Estimated by a model fitted to DFT

estimated r2SCAN+rVV10 predicts that a film of Pr(0001) [P6₃/mmc] on CaMg₂Bi₂(0001) [P3̄m1] (remark: this method failed a lab check: work of separation) has an interface separation energy of 1.5 J m⁻². estimated r2SCAN+rVV10 gives a film of ZrGe₂(001) [Cmcm] on MnSe(100) [Fm3̄m] (remark: this method failed a lab check: work of separation) an interface separation energy of 1.1 J m⁻².